Estimates for ideal, clean interfaces

MoGe₂ (101)/Zr₃GeO₈ (001) interface | ML-estimated r2SCAN+rVV10 (remark: this method failed a lab check: work of separation) | ideal work of separation: 1.32 J/m²
PrOCl (001)/PtF₄ (110) interface | ML-estimated r2SCAN+rVV10 | ideal work of separation: 0.97 J/m²
TaSb₂ (001)/BaAg₂ (011) interface | ML-estimated r2SCAN+rVV10 | ideal work of separation: 1.37 J/m²
P21/c TaON(100) on R-3 BaSnF6(10-10) | ML-estimated r2SCAN+rVV10 | ideal work of separation: 1.2 J/m²
SrGa₄ (101)/Fe₃O₄ (110) interface | ML-estimated r2SCAN+rVV10 | ideal work of separation: 1.45 J/m²
TbZn (110)/Co₂Si (100) interface | ML-estimated r2SCAN+rVV10 | ideal work of separation: 3.77 J/m²
R-3m B6O(01-12) on Pna21 ZnSiN2(010) | ML-estimated r2SCAN+rVV10 | ideal work of separation: 3.79 J/m²
Pd₂B (010)/Bi (01-15) interface | ML-estimated r2SCAN+rVV10 | ideal work of separation: 1.4 J/m²